# Neural-network predictions for materials that may not exist

Al₂TiO₅ (dialuminium titanium pentaoxide) [Pnma], Zr incorporated on the Al sublattice
functional: ML-r2SCAN with HSE06 band edges
remark: further charges may be stable
ε(+/0) − E_v: 4.18 eV

CaLa₂Te₃ [Pmma]
functional: ML-HSE06
predicted band gap: 0.00 eV

CrF₅Zn [C2/c]
functional: ML-r2SCAN+U
m_e*: 1.74 mₑ

Al₂S₅Zn₂ [I-4m2]
functional: ML-evGW0
predicted band gap: 4.12 eV